# Learned estimates of DFT results for known or invented materials (not calculations)

ML-r2SCAN + SOC run on Bi1 Cl4 H4 N1 (space group I4_1/a, tetragonal) finished: spin-orbit-induced spin splitting in the conduction band = 0.0 meV
ML-r2SCAN + SOC run on Bi2InS4Cl (space group C2/m) finished: spin-orbit-induced spin splitting in the conduction band = 0.0 meV
ML-r2SCAN + SOC run on Bi2 O6 Pt1 Sr1 (space group R3, rhombohedral) finished: spin-orbit-induced spin splitting in the conduction band = 130.0 meV
ML-r2SCAN + SOC run on C30H36Br2O2 (space group P-1, triclinic) finished: spin-orbit-induced spin splitting in the conduction band = 0.0 meV